Machine-learning estimates, not calculations

1. zinc-blende GaAs, S-on-As substitution immediately neighbouring substitutional Nb on the Ga site: estimated HSE06 E_B (neutral) 0.39 eV
2. baddeleyite-type HfO2, Be atom at an interstitial site paired with a N interstitial: ML-estimated HSE06 equilibrium binding energy at the conduction band's bottom 0.29 eV
3. zinc-blende CdTe (space group F-43m), C_Te-Sn_Cd complex: ML-estimated HSE06 (remark: shallow levels aren't counted) 0/-2 thermodynamic level (from VBM) 1.43 eV
4. rock-salt MgO, empty O lattice site directly beside a single F interstitial: ML-predicted HSE06 binding energy (positive if they attract) (v_O(+1) + F_i(-1) → v_O–F_i(0)) 1.58 eV
5. monoclinic ZrO2, Ba substituting for Zr next to In in place of one Zr atom: ML-estimated HSE06 complex binding energy with E_F at mid-gap -0.1 eV
6. Ga2O3 (space group C2/m), P in interstitial configuration in charge state -1, β-phase: estimated r2SCAN long-range migration barrier 1 eV
7. wurtzite GaN, In at a site normally held by Ga immediately neighbouring a single Hf atom replacing Ga: estimated HSE06 fixed-charge binding energy for Hf_Ga(+1) + In_Ga(0) → Hf_Ga–In_Ga(+1) 0.02 eV
8. HfZrO4, S_int with charge 0, ordered ferroelectric: ML-HSE06 migration energy 0.94 eV
9. silicon, Pd at a Si site paired with a Fe_i interstitial: ML-predicted HSE06 (remark: shallow levels aren't counted) +1/0 ionization level above the VBM 0.46 eV
10. Y2O3 (space group Ia-3), Na_int in the +1 charge state, bixbyite: ML-r2SCAN hopping barrier for long-range diffusion 1.43 eV
11. α-quartz SiO2, interstitial Nb atom in charge state +2: ML-r2SCAN activation energy for migration 0.64 eV
12. 4H-SiC, nearest-neighbor pair of a carbon atom at an interstitial site and indium substituting for carbon: ML-HSE06 (remark: shallow levels aren't counted) ε(+3/+2) referenced to the valence band edge 0.54 eV
13. 3C-GaP, nearest-neighbor pair of interstitial Co and Be on the Ga site: surrogate HSE06 (remark: shallow levels aren't counted) ε(0/-1) above the valence band maximum 2.22 eV
14. zinc-blende AlAs, interstitial Zn atoms in the +2 charge state: estimated r2SCAN long-range migration barrier 0.67 eV
15. cubic ZnSe, 1NN complex of an interstitial Co atom with the La-on-Zn substitution: estimated HSE06 binding energy of the 0 complex 0.24 eV
16. germanium, Te_Ge substitution next to substitutional Te on the Ge sublattice: estimated HSE06 complex binding energy for total charge +2 -0.13 eV